Estimates, from a fitted model

Columns: ML-estimated band gap [eV]; ML-estimated isotropic shear modulus [GPa]; ML-estimated thermal conductivity k [W m⁻¹ K⁻¹]
Ag2Al2Te3Se, 2.21 17.1 0.73
Al0.75Cu0.75In0.25Te2Tl0.2, 1.23 19.0 1.28
Hg3AsFO4, 2.85 17.6 1.09
Zn0.16Cd0.84Te, 1.61 15.2 2.33
SrPO3, 6.70 33.1 2.20
SmKCrO3, 2.02 52 2.60
TlSnBr3, 2.66 7.9 0.325
Ni3Co2O6, 1.79 68 10.2